Task: estimate the ML-r²SCAN with hybrid band edges result for an a-Nd2Ti2O7/gallium nitride gate stack (remark: a learned potential made the glass; this method failed a lab check; 4f levels left out).
Answer: electron barrier height 1.24 eV

Task: estimate the ML model of a learned potential result for silicon tantalum oxynitride glass (Ta/(Si+Ta) = 0.22, N/(N+O) = 0.37).
Answer: ρ 3.89 g/cm^3

Task: estimate the ML-r2SCAN result for Mg14GaSn (space group P-62m).
Answer: shear modulus 20.2 GPa

Task: estimate the ML-r²SCAN+rVV10 result for the (112) surface of CdBeTe2 (space group P-4m2).
Answer: ionization potential 5.48 eV

Q: What does an ML model of a dielectric-dependent hybrid + SOC give for the lanthanum scandate/K0.5Ag0.5NbO3 heterojunction on a (001) BiScO3 substrate (remark: this method failed a lab check)?
A: The valence band discontinuity ΔEv (positive if higher in the first layer) is -0.46 eV.

Q: What does ML-HSE06 give for RbNbBr3Cl3 (space group #65)?
A: The predicted E_gap is 2.36 eV.

Task: estimate the ML-r2SCAN result for an isolated Pd solute atom in Mo.
Answer: solution energy relative to the elemental solute 0.95 eV

Q: What does ML-HSE06 on a learned potential's paths give for calcium vacancy (Vac_Ca) diffusion in Ca2Mn(VO4)2 (space group #14) (ion charge: 2, path: the easiest)?
A: The migration energy ΔEm is 1.26 eV.

Q: What does ML-r2SCAN give for a TaZr/a-SiO2 gate stack (remark: a learned potential made the glass; this method failed a lab check)?
A: The metal gate effective work function is 3.72 eV.

Q: What does ML-r2SCAN give for N3IrIn3 (space group #12)?
A: The free-carrier plasma frequency is 3.00 eV.

Q: What does ML-r2SCAN give for In and Ni on each other's sites in MgNiIn (space group P-62m) (charge: 0)?
A: The antisite pair formation energy (nearby sites) is 1.17 eV.

Task: estimate the ML-r2SCAN result for Ba3Cu2O5 (space group #8).
Answer: conduction-band effective mass 3.1 mₑ

Task: estimate the ML-r2SCAN result for amorphous Si53Y35Ti12 oxynitride with 22% N (remark: a learned potential made the glass).
Answer: ΔEf -2.81 eV per atom

Task: estimate the ML-PBEsol result for Sc3Ta8Ga7 (space group #164).
Answer: K0 146 GPa

Q: What does ML-HSE06 give for AgNbO2F2(001) (space group #14) (from the bulk band edges)?
A: The ionization potential is 8.16 eV.

Task: estimate the ML-r2SCAN result for a largely disordered NbTl/a-Al2O3 gate stack, interfacial oxygen 7 nm⁻² (remark: a learned potential made the glass).
Answer: unrelaxed work of adhesion 2.23 J/m^2

Q: What does ML-r2SCAN give for MoP3 (space group #62)?
A: The K0 is 152 GPa.

Q: What does ML-r2SCAN give for Ti3Mn3Ni2C2 (space group #63)?
A: The free-carrier plasma frequency is 1.99 eV.

Q: What does ML-r2SCAN give for Sc8Rh2Al (space group #12)?
A: The free-carrier plasma frequency is 1.72 eV.

Q: What does ML-r²SCAN with HSE06's shift give for Si0.63Te0.37 glass (remark: a learned potential made the glass; this method failed a lab check)?
A: The predicted Tauc gap is 1.04 eV.

Q: What does ML-r2SCAN give for K4MgZn2Te5 (space group #87)?
A: The predicted E_gap is 2.22 eV.

Q: What does ML-r²SCAN+U give for Pb3CrS5 (space group #130)?
A: The formation energy is -0.67 eV per atom.

Task: estimate the ML-r²SCANh result for SnGeO2 (space group Pmc21).
Answer: low-frequency dielectric constant 15.1

Task: estimate the ML-r2SCAN result for LaNb7O12 (space group #14).
Answer: isotropic average of the lattice thermal conductivity tensor at 300 K without isotopic disorder (phonon Boltzmann equation, r2SCAN meta-GGA) 2.84 W m⁻¹ K⁻¹